About these data: all values are estimated by a machine-learned model of the named method and are neither calculated nor measured. Some random noise has been added.

If ML-estimated r2SCAN+rVV10 is used for Au(001)/AlF3(01-12) (rhombohedral trifluoride structure) with 5.0 O atoms per square nanometre between film and substrate (remark: this method failed a lab check: a work of adhesion's change between two substrates), the resulting relaxed adhesion energy (work per area to split the interface, minimized over which surface keeps the impurity) is about 1.2 J/m2.
For Ge (Fd-3m) with one F atom in an interstitial position sitting right next to one Cr atom in place of a host Ge atom, we find the ML-estimated HSE06 binding energy (energy released when two neutral defects form a neutral pair) to be 1.4 eV.
With ML-estimated r2SCAN, the solute segregation energy (energy with the dopant at its preferred interface site less that with it in the semiconductor) for P substituting for Ge located at the Ge(001)/Ti2N boundary (remark: an idealized interface) is -1.40 eV.
In the case of one Mo atom in place of a host Zr atom with the In-on-Zr substitution as its nearest neighbour in ZrO2, the binding energy (separated minus paired, all defects neutral) from ML-estimated HSE06 is about 1.57 eV.
Density functional theory with ML-estimated r2SCAN puts the relaxed work of adhesion for the TiAl(101)-on-Ti2N(101) (anti-rutile structure) interface carrying 7.0e14 Ti atoms per square centimetre (remark: not checked against measurements) at 3.4 J/m2.
The ML-estimated r2SCAN data give the interface segregation energy (lowest-energy interface site minus semiconductor bulk site) for an interstitial Ta atom at the plane of contact between VPt3 (relaxed from COD 2311011) and SiGe(001) (remark: an idealized interface) as about -2.99 eV.
